Surrogate-model predictions

{"compound": "Pm-3m RuAl(110) on Fd-3m MgAl2O4(110)", "method": "ML-estimated r2SCAN+rVV10", "remark": "this method failed a lab check: work of separation", "work of separation [J/m²]": 1.44}
{"compound": "sodium oxide (110) (Fm-3m) with a lanthanum gallate (100) (Pnma) overlayer", "method": "ML-estimated r2SCAN+rVV10", "work of separation [J/m²]": 1.66}
{"compound": "ruthenium monosilicide (100) (P213) with an AlInN2 (010) (Pmc21) [wurtzite (10-10)] overlayer", "method": "ML-estimated r2SCAN+rVV10", "work of separation [J/m²]": 2.3}
{"compound": "R-3m TlBiTe2(0001) on Fm-3m CdO(100)", "method": "ML-estimated r2SCAN+rVV10", "work of separation [J/m²]": 0.38}